Estimated by a model fitted to DFT

* wurtzite GaN (P63mc), Hf on Ga's site next to interstitial Li: ML-estimated DFT-HSE06 binding energy (positive if they attract) (Hf_Ga(+1) + Li_i(+1) → Hf_Ga–Li_i(+2)) -0.39 eV